Neural-network predictions for possibly hypothetical materials:

We ran ML-r2SCAN+D4 on the ZnAlNOF6 (11-20) surface [P3] and found that its E_vac − E_VBM is 8.37 eV.

When the CaSiAs2S6 (012) surface [P-1] is calculated with ML-r2SCAN+rVV10, the E_vac − E_VBM is 5.98 eV.

When the barium zincate (201) surface [Pnma] is calculated with ML-DFT (r2SCAN), the E_vac − E_VBM is 4.03 eV.

We ran ML-DFT (r2SCAN) on the gallium borate (10-12) surface [P6322] and found that its E_vac − E_VBM is 7.44 eV.

We ran ML-r2SCAN+rVV10 on the Sb2GeS4 (0001) surface [R-3m] and found that its E_vac − E_VBM is 5.81 eV.

We ran ML-DFT (r2SCAN) on the (11-1) surface of TiSnO4 [P2/c] and found that its E_vac − E_VBM is 7.56 eV.

We ran ML-DFT (r2SCAN) on the (10-10) surface of La3NiGaS7 [P63] and found that its E_vac − E_VBM is 5.56 eV.

When the Ga6O3N4 (0001) surface [P63/m] is calculated with ML-DFT (r2SCAN), the E_vac − E_VBM is 6.38 eV.

We ran ML-r2SCAN+rVV10 on the Li3Tb2Br9 (01-12) surface [R-3c] (remark: 4f levels left out) and found that its E_vac − E_VBM is 7.53 eV.

We ran ML-DFT (r2SCAN) on the Mg2ZnN2 (0001) surface [P3m1] and found that its E_vac − E_VBM is 3.48 eV.

We ran ML-DFT (r2SCAN) on the (0001) surface of Ag3RhHfO5 [P-31m] and found that its E_vac − E_VBM is 4.56 eV.

We ran ML-DFT (r2SCAN) on the Zn12CON6 (02-21) surface [R-3] and found that its E_vac − E_VBM is 4.38 eV.

When the beryllium molybdate (012) surface [P-1] is calculated with ML-r2SCAN+U+rVV10, the E_vac − E_VBM is 7.97 eV.

When the K2ZnO2 (010) surface [Ibam] is calculated with ML-r2SCAN+rVV10, the E_vac − E_VBM is 2.72 eV.

When the germanium disulfide (100) surface [C2/c] is calculated with ML-DFT (r2SCAN), the E_vac − E_VBM is 6.60 eV.

When the (110) surface of In2SiS [I-42d] is calculated with ML-DFT (r2SCAN), the E_vac − E_VBM is 5.23 eV.

When the aluminum niobate (10-1) surface [P21] is calculated with ML-DFT (r2SCAN), the E_vac − E_VBM is 7.70 eV.

When the ScIn2CrS6 (02-21) surface [R3] is calculated with ML-r2SCAN+rVV10, the E_vac − E_VBM is 6.05 eV.

When the LaTiN2I (100) surface [P4mm] is calculated with ML-r2SCAN+D4, the E_vac − E_VBM is 4.96 eV.

We ran ML-r2SCAN+rVV10 on the (01-1) surface of CaZr5Hg3N6O29 [P-1] and found that its E_vac − E_VBM is 7.24 eV.

We ran ML-DFT (r2SCAN) on the niobium oxytrichloride (210) surface [P-421m] and found that its E_vac − E_VBM is 8.29 eV.

When the gallium(III) sulfide (100) surface [Pnma] is calculated with ML-r2SCAN+rVV10, the E_vac − E_VBM is 6.63 eV.

We ran ML-DFT (r2SCAN) on the SrYAgS3 (130) surface [Cmcm] and found that its E_vac − E_VBM is 4.61 eV.

When the Sr10O(PO4)6 (11-21) surface [P3] is calculated with ML-r2SCAN+rVV10, the E_vac − E_VBM is 4.35 eV.